Crystal & Functional & Result \\
\hline
trigonal CaMg$_{2}$N$_{2}$(0001) with an orthorhombic SrZnO$_{2}$(001) overlayer & ML-r2SCAN+rVV10 with HSE06 band edges & valence band discontinuity ΔE$_{v}$ (positive if higher in SrZnO$_{2}$) -2.17 eV \\
rhombohedral B$_{6}$As(0001) with an orthorhombic AlGaN$_{2}$(110) [wurtzite (10-10)] overlayer, coincidence cell 4 & ML-r2SCAN+rVV10 with HSE06 band edges & valence band discontinuity ΔE$_{v}$ (positive if higher in AlGaN$_{2}$) -1.11 eV \\
tetragonal CuAlSe$_{2}$(110) with a cubic LiCl(100) overlayer, coincidence cell 2 & ML-r2SCAN+rVV10 with HSE06 band edges & valence band discontinuity ΔE$_{v}$ (positive if higher in LiCl) -3.37 eV \\
tetragonal CuInS$_{2}$(101) with a rock-salt LiF(100) overlayer & ML-r2SCAN+rVV10 with HSE06 band edges & valence band discontinuity ΔE$_{v}$ (positive if higher in LiF) -4.34 eV \\